All values below are estimates from a machine-learned model of what the named method would give, not calculations or measurements. Some random noise has been added.

The value we adopt for the estimated HSE06 neutral-state binding energy of an interstitial Zr atom directly beside the Ru interstitial in SiGe, ordered as zinc blende (the real alloy is random) is 1.5 eV.
For the nearest-neighbour pair of substitutional Na on the Si site and the In-on-Ge substitution in SiGe, ordered as zinc blende (the real alloy is random) (remark: all defects neutral), the pair binding energy at the estimated HSE06 level of theory is 1.6 eV.
The estimated HSE06 number for the trap binding energy (last interstitial only, all species neutral, positive if trapped) of the defect in Ge (Fd-3m) made by adding an interstitial Pd atom to the dopant-decorated vacancy Ga2V is about 3.0 eV.
What does estimated HSE06 give for the sequential binding energy (energy with which the preformed neutral cluster holds one further neutral interstitial) of Si containing an extra C atom between lattice sites attached to a single Mg4V defect? 1.68 eV.
In the case of a vacant site bordered by three Be in substitutional positions in silicon after capturing the Pt interstitial (remark: all defects neutral), the interstitial trapping energy from estimated HSE06 is 3.6 eV.
The estimated HSE06 binding energy (drop in energy from two distant neutral defects to one neutral pair) for the nearest-neighbour configuration of the Y-on-Ge substitution and an extra vanadium atom between lattice sites in SiGe, ordered as zinc blende (the real alloy is random) is about 2.0 eV.
With estimated HSE06, the interstitial binding energy (relative to the existing neutral cluster and a distant neutral interstitial, positive if bound) for a vacancy with four N on neighbouring lattice sites in Ge (Fd-3m) after capturing a single Hf interstitial is 3.18 eV.
In estimated HSE06, the pairwise binding energy associated with a complex of one Al atom in an interstitial position and the Nb_i defect at nearest-neighbour separation in Si (Fd-3m) (remark: all defects neutral) is 1.0 eV.
We report the estimated HSE06 defect-pair binding energy (all species neutral, positive for attraction) for the nearest-neighbour configuration of substitutional Pt and Li substituting for Si in Si (Fd-3m) as 1.4 eV.
The value we adopt for the estimated HSE06 neutral-state binding energy of one Hf atom in place of a host Ge atom paired with the Y-on-Ge substitution at nearest-neighbour distance in germanium is 2.15 eV.
The estimated HSE06 prediction for the neutral-interstitial binding energy of the Cl_i defect bound to the GeV cluster in Si (Fd-3m) is about 3.4 eV.
The estimated HSE06 number for the binding energy (neutral pair relative to its separate neutral parts, positive if bound) of the first-neighbour pair formed by one Ga atom in place of a host Si atom and F substituting for Ge in SiGe (F-43m) is 1.5 eV.
